According to ML-r²SCAN+rVV10, a-Ba$_{17.4}$B$_{14.1}$Ti$_{10}$O$_{58.5}$ (remark: a learned potential made the glass) has a formation energy per atom of -3.12 eV/atom. According to ML-r²SCAN+rVV10, amorphous arsenic-antimony-selenium-sulfur (8 at.% As, 41 at.% Sb, 46 at.% Se and 5 at.% S) (remark: a learned potential made the glass) has a formation energy per atom of -0.13 eV/atom. According to ML-r²SCAN+rVV10, a-Si$_{26.9}$Ca$_{10}$Y$_{3.2}$O$_{42.5}$N$_{17.4}$ (remark: a learned potential made the glass) has a formation energy per atom of -2.59 eV/atom. According to ML-DFT-r2SCAN, amorphous molybdenum-aluminum-niobium-boron (41 at.% Mo, 26 at.% Al, 17 at.% Nb and 16 at.% B) (remark: a learned potential made the glass) has a formation energy per atom of -0.06 eV/atom. According to ML-r²SCAN+rVV10, amorphous Si46Al44B10 oxide (remark: a learned potential made the glass) has a formation energy per atom of -2.99 eV/atom. According to ML-r²SCAN+rVV10, a-SiN$_{0.389}$ (density 3.029 g/cm³) (remark: a learned potential made the glass) has a formation energy per atom of -0.25 eV/atom. According to ML-r²SCAN+rVV10, a-Sc$_{43.1}$O$_{41.6}$N$_{15.4}$ (remark: a learned potential made the glass) has a formation energy per atom of -3.18 eV/atom. At the ML-r²SCAN+rVV10 level, a-Sn$_{14.8}$In$_{14.1}$Al$_{8.1}$O$_{63}$ (remark: a learned potential made the glass) shows a formation energy per atom of -2.06 eV/atom. According to ML-DFT-r2SCAN, amorphous calcium-tantalum-copper-silicon (71 at.% Ca, 15 at.% Ta, 9 at.% Cu and 5 at.% Si) (remark: a learned potential made the glass) has a formation energy per atom of 0.13 eV/atom. According to ML-DFT-r2SCAN, amorphous hafnium-aluminum (63 at.% Hf and 37 at.% Al) (remark: a learned potential made the glass) has a formation energy per atom of -0.17 eV/atom. According to ML-r²SCAN+rVV10, a-Si$_{26.7}$B$_{4.6}$Ba$_{3.4}$La$_{3.4}$O$_{48.3}$N$_{13.6}$ (remark: a learned potential made the glass) has a formation energy per atom of -2.58 eV/atom. According to ML-r²SCAN+rVV10, a-Al$_{40.7}$Y$_{1.7}$O$_{45.5}$N$_{12.1}$ (remark: a learned potential made the glass) has a formation energy per atom of -2.81 eV/atom. At the ML-r²SCAN+rVV10 level, a-Si$_{26.4}$Mg$_{16.2}$O$_{34.5}$N$_{23}$ (remark: a learned potential made the glass) shows a formation energy per atom of -2.19 eV/atom. According to ML-DFT-r2SCAN, amorphous Fe76B16P8 (remark: a learned potential made the glass) has a formation energy per atom of -0.03 eV/atom. At the ML-DFT-r2SCAN level, amorphous zirconium-molybdenum-niobium-silicon (49 at.% Zr, 13 at.% Mo, 4 at.% Nb and 34 at.% Si) (remark: a learned potential made the glass) shows a formation energy per atom of -0.46 eV/atom. According to ML-r²SCAN+rVV10, amorphous As5Te79S16 (remark: a learned potential made the glass) has a formation energy per atom of 0.11 eV/atom. At the ML-r²SCAN+rVV10 level, amorphous germanium-tellurium-selenium (14 at.% Ge, 13 at.% Te and 73 at.% Se) (remark: a learned potential made the glass) shows a formation energy per atom of -0.04 eV/atom. According to ML-r²SCAN+rVV10, amorphous gallium-antimony-selenium (37 at.% Ga, 17 at.% Sb and 46 at.% Se) (remark: a learned potential made the glass) has a formation energy per atom of -0.42 eV/atom. At the ML-r²SCAN+rVV10 level, a-B$_{12.9}$Al$_{12.5}$Zr$_{9.4}$Mg$_{4.3}$O$_{61}$ (remark: a learned potential made the glass) shows a formation energy per atom of -3.09 eV/atom. At the ML-r²SCAN+rVV10 level, a-Si$_{25.3}$Ca$_{7.3}$P$_{5.7}$O$_{40.7}$N$_{21}$ (remark: a learned potential made the glass) shows a formation energy per atom of -2.30 eV/atom. According to ML-r²SCAN+rVV10, amorphous tantalum-germanium-carbon-oxygen (14 at.% Ta, 24 at.% Ge, 52 at.% C and 10 at.% O, density 2.955 g/cm³) (remark: a learned potential made the glass) has a formation energy per atom of 0.04 eV/atom. At the ML-r²SCAN+rVV10 level, amorphous Si63P20B17 oxide (remark: a learned potential made the glass) shows a formation energy per atom of -2.74 eV/atom. At the ML-r²SCAN+rVV10 level, a-La$_{17.2}$Mg$_{11.1}$Nb$_{9.9}$O$_{61.8}$ (remark: a learned potential made the glass) shows a formation energy per atom of -3.31 eV/atom. According to ML-r²SCAN+rVV10, a-Si$_{25.2}$Hf$_{7.9}$Al$_{6.3}$O$_{30.3}$N$_{30.3}$ (remark: a learned potential made the glass) has a formation energy per atom of -2.13 eV/atom. According to ML-r²SCAN+rVV10, a-Zn$_{28.8}$Ta$_{9.5}$Al$_{9}$O$_{26.4}$N$_{26.4}$ (remark: a learned potential made the glass) has a formation energy per atom of -1.52 eV/atom. According to ML-DFT-r2SCAN, amorphous cobalt-titanium (67 at.% Co and 33 at.% Ti) (remark: a learned potential made the glass) has a formation energy per atom of -0.10 eV/atom. At the ML-r²SCAN+rVV10 level, a-Al$_{27.2}$Hf$_{12.2}$O$_{51.5}$N$_{9.1}$ (remark: a learned potential made the glass) shows a formation energy per atom of -3.06 eV/atom. According to ML-r²SCAN+rVV10, amorphous Si54Zn26Zr20 oxide (remark: a learned potential made the glass) has a formation energy per atom of -2.83 eV/atom. At the ML-r²SCAN+rVV10 level, a-Al$_{20.4}$Y$_{19.6}$O$_{60}$ (remark: a learned potential made the glass) shows a formation energy per atom of -3.56 eV/atom. According to ML-r²SCAN+rVV10, amorphous arsenic-tellurium (7 at.% As and 93 at.% Te) (remark: a learned potential made the glass) has a formation energy per atom of 0.13 eV/atom. According to ML-r²SCAN+rVV10, amorphous Zn52W29Ga19 oxide (remark: a learned potential made the glass) has a formation energy per atom of -1.93 eV/atom. At the ML-r²SCAN+rVV10 level, amorphous Si41N47C12 at 2.568 g/cm³ (remark: a learned potential made the glass) shows a formation energy per atom of -0.71 eV/atom.